Estimates, from a fitted model

For each compound: ML-estimated electron effective mass m_e* [m₀]; ML-estimated bulk modulus [GPa]; ML-estimated Debye θ [K]
zinc cadmium sulfide (Zn0.92Cd0.08S) [F-43m] is 0.21 75 328
Te0.96Se0.04 [P3121] is 0.076 19.8 152
Cu1.45Al1.1Sn0.4365Ni0.0135O4 is 7.3 152 566
BeSiP2 is 0.36 105 657
indium tin telluride (In3SnTe3) [P21/c] is 0.17 27.1 168
zinc cadmium sulfide (Zn0.88Cd0.12S) is 0.22 74 321
barium copper tin arsenide (Ba3Cu2Sn2As6) is 0.37 51 236
zinc barium selenide (Zn0.92Ba0.08Se) is 0.16 60 259